Q: What does ML-r2SCAN give for La3Pt8Ga3 [Immm]?
A: The mean linear CTE at 300 K is 11.6 10⁻⁶/K.

Task: estimate the ML-r²SCAN+rVV10 result for the (010) surface plane of silver indium tin selenide (Ag2InSnSe4) [Pmn21, no. 31].
Answer: surface formation energy 0.28 J m-2